Surrogate-model predictions

Formula & Functional & Work of separation [J m-2] \\
\hline
AgI(111)A [F-43m] on top of InS(010) [Pnnm] & surrogate r2SCAN+rVV10 & 0.36 \\